AlTiNi2 (P-31m) was studied in ML-r2SCAN meta-GGA, where its first moment of the normalized phonon density of states equals 209 cm-1.